Panel (b): U1.56Ti1.44O6, room-temperature ML-estimated ΔH_f -3.56 eV per atom.